Machine-learning estimates, not calculations

{"formula": "NdHg(111)/GdAlO₃(110) interface", "xc": "estimated r²SCAN+rVV10", "remark": "this method failed a lab check: work of separation", "work of separation [J/m²]": 1.89}
{"formula": "Ta₂GaC(0001)/AcH₂(111) interface", "xc": "estimated r²SCAN+rVV10", "work of separation [J/m²]": 2.33}
{"formula": "YZn(100)/LaTe(100) interface", "xc": "estimated r²SCAN+rVV10", "work of separation [J/m²]": 1.29}
{"formula": "FeSn(101̄0)/CdTe(111)A interface", "xc": "estimated r²SCAN+rVV10", "remark": "this method failed a lab check: work of separation", "work of separation [J/m²]": 0.77}
{"formula": "Cmcm HfGe2(010) on P63/mmc C(0001)", "xc": "estimated r²SCAN+rVV10", "work of separation [J/m²]": 0.62}
{"formula": "Fm-3m RbF(100) on Fm-3m LaN(100)", "xc": "estimated r²SCAN+rVV10", "work of separation [J/m²]": 0.26}
{"formula": "hexagonal YSi₂(101̄1)/NbC(100) interface", "xc": "estimated r²SCAN+rVV10", "work of separation [J/m²]": 1.43}
{"formula": "MnBi(101̄0)/MoN(101̄0) interface", "xc": "estimated r²SCAN+rVV10", "work of separation [J/m²]": 1.45}
{"formula": "RuO₂(110)/CuScS₂(112̄0) interface", "xc": "estimated r²SCAN+rVV10", "remark": "this method failed a lab check: work of separation", "work of separation [J/m²]": 1.86}
{"formula": "Cu₃Au(111) on Ti-ended Ti₂AlN(0001)", "xc": "estimated r²SCAN+rVV10", "remark": "this method has passed no lab check, and failed one on pairs that react", "work of separation [J/m²]": 4.27}
{"formula": "Ti₃Al(0001)/SrF₂(110) interface", "xc": "estimated r²SCAN+rVV10", "remark": "this method failed a lab check: work of separation", "work of separation [J/m²]": 0.72}
{"formula": "ZrSiSe(001)/MgTa₂O₆(101) interface", "xc": "estimated r²SCAN+rVV10", "remark": "this method failed a lab check: work of separation", "work of separation [J/m²]": 0.34}
{"formula": "LaNbO₄(221̄)/YOF(011̄2) interface", "xc": "estimated r²SCAN+rVV10", "work of separation [J/m²]": 1.7}
{"formula": "ZrGe₂(010)/NbIr(100) interface", "xc": "estimated r²SCAN+rVV10", "work of separation [J/m²]": 4.36}
{"formula": "NbGe₂(101̄0)/Ca₂SiO₄(110) interface", "xc": "estimated r²SCAN+rVV10", "remark": "this method failed a lab check: work of separation", "work of separation [J/m²]": 0.98}
{"formula": "CoAl(110) on Ni₂B(101)", "xc": "estimated r²SCAN+rVV10", "remark": "this method has passed no lab check, and failed one on pairs that react", "work of separation [J/m²]": 4.24}
{"formula": "RuAs₂(010)/MgMoN₂(101̄0) interface", "xc": "estimated r²SCAN+rVV10", "work of separation [J/m²]": 1.76}
{"formula": "FeB(001)/TaAs₂(201̄) interface", "xc": "estimated r²SCAN+rVV10", "work of separation [J/m²]": 2.57}
{"formula": "HoTl(111)/YIr₂(111) interface", "xc": "estimated r²SCAN+rVV10", "work of separation [J/m²]": 3.85}
{"formula": "P63/mmc Tm(10-11) on P4/nmm HfSiS(001)", "xc": "estimated r²SCAN+rVV10", "work of separation [J/m²]": 2.06}
{"formula": "P4/mbm Hf3Ge2(100) on Fm-3m TaC(100)", "xc": "estimated r²SCAN+rVV10", "work of separation [J/m²]": 2.91}
{"formula": "Ti₆O(0001)/hexagonal Co(0001) interface", "xc": "estimated r²SCAN+rVV10", "work of separation [J/m²]": 5.2}
{"formula": "PdTe(101̄1)/Cu(111) interface", "xc": "estimated r²SCAN+rVV10", "work of separation [J/m²]": 1.86}
{"formula": "K₂MgH₄(001)/MgGeP₂(110) interface", "xc": "estimated r²SCAN+rVV10", "work of separation [J/m²]": 0.49}